formula	space group	system	method	remark	result
VAs2O5	Pnma	-	ML-r²SCAN+U and PBEsol+U	-	static k value 7.3
SrGe on ZnS(001)	-	-	ML-r²SCAN with HSE06 band edges	this method failed a lab check	n-type Schottky barrier height 0.75 eV
Rb5TlCl6	C2/m	(20-1) surface	ML-r²SCAN+rVV10	-	γ_surf 0.24 J m⁻²
cubic ZrN(100) on top of trirutile MgSb2O6(101)	-	-	ML-r²SCAN+rVV10	this method failed a lab check	ideal work of separation 3.23 J m⁻²
Zr3Ga2–AlN(0001) interface	-	-	ML-DFT-r2SCAN	-	interfacial energy per unit area (γ_int) 1.82 J m⁻²
LaMn2Ni2Au8	I4/mmm	-	ML-DFT-r2SCAN	-	unscreened plasma frequency 3.88 eV
YMgPd17	R3m	-	ML-DFT-r2SCAN	-	unscreened plasma frequency 3.64 eV
Cs6ScSb3	P21/m	-	ML-DFT-HSE06	-	high-frequency relative permittivity 6.20
K2Cu12PtF	P4/mmm	-	ML-DFT-PBEsol	-	B0 57 GPa
In2GeSe	I-42d	interstitial H, in the growth that favours it most	ML-r²SCAN+rVV10 with HSE06 band edges	further charges may be stable	defect formation enthalpy with the Fermi energy at midgap 1.03 eV
melt-quenched amorphous Nb–Y–Al–O (27.11 at.% Nb, 1.17 at.% Y, 0.87 at.% Al and 70.85 at.% O)	-	-	ML-r²SCAN with HSE06's shift	a learned potential made the glass; this method failed a lab check	predicted E_Tauc 4.17 eV
Mg4Co3Cu2O15	P-1	-	ML-DFT-r2SCAN	-	predicted energy band gap 0.00 eV